Compound & Symmetry & System & Theory & Remark & Result \\
\hline
Ni$_{5}$In$_{6}$ (001) & Immm, #71 & - & ML-RPBE & - & E$_{ads}$(C) from RPBE 2.89 eV \\
amorphous Fe77Ca13B10 & - & - & ML-r²SCAN & a learned potential made the glass; the modulus is about 15% above a fully relaxed glass's & Young's modulus 94 GPa \\
ThIrSn & P$\bar{6}$2m, #189 & - & ML-r²SCAN & - & ρ(300 K) 42.3 uOhm cm \\
CoAl(110) on AlN(10−10) (wurtzite structure) & - & - & ML-r²SCAN+rVV10 with HSE06 band edges & - & electron barrier height 3.07 eV \\
Bi$_{2}$AsS$_{2}$ & C2/m, #12 & interstitial H atom & ML-DD-RSH-CAM & further charges may be stable & (+1/0) donor level above the valence band 0.58 eV \\
Y3Ir2O & C2/c & (20-1) surface & ML-r²SCAN & - & r²SCAN ΔE$_{ads}$(H) -0.98 eV \\
Ge$_{9}$N$_{10}$ & P6$_{3}$/m, #176 & - & ML-r²SCAN and HSE06 & - & optical dielectric constant 5.09 \\
zirconium & P6$_{3}$/mmc, #194 & Mo in dilute solid solution & ML-r²SCAN & - & enthalpy of dissolution of the solute from its elemental form 1.24 eV \\